Surrogate-model predictions

formula  functional  remark  interface separation energy [J m⁻²]
rock-salt mercury polonide (110)/trigonal CuScS2(11-20) interface  ML-estimated r2SCAN+rVV10  this method failed a lab check: work of separation  0.67